These calculated values have been blurred a little, so none is exact

| formula | space group | case | functional | remark | result |
|---|---|---|---|---|---|
| 4H-SiC | P63mc | Cl on C's site next to P on C's site | approximate HSE06 | Cl_C–P_C(+4) may not be converged | (4+/3+) charge transition level above the VBM 1.6 eV |
| monoclinic hafnia | P21/c | (H_{i}–H_{i}) defect complex | approximate HSE06 | - | (0/2-) charge transition level above the VBM 4.55 eV |
| wurtzite GaN | P63mc | Zn on Ga's site next to a vacancy of Ga | approximate HSE06 | Zn_Ga–v_Ga can rearrange into a lower defect | complex binding energy (Zn_{Ga}′ + v_{Ga}′ ⇌ (Zn_{Ga}–v_{Ga})′′, positive means attraction) 0.19 eV |
| c-silicon | - | (Ga_{Si}–Au_{Si}) defect complex | approximate HSE06 | - | (0/-) charge transition level above the VBM 0.66 eV |
| α-aluminum oxide | R-3c | (La_{Al}–Ge_{Al}) defect complex | approximate HSE06 | - | (3+/2+) charge transition level above the VBM 0.38 eV |
| zinc-blende boron nitride | F-43m | interstitial S diffusion, q = 0 | approximate r²SCAN | - | barrier to long-range migration in three dimensions 4.72 eV |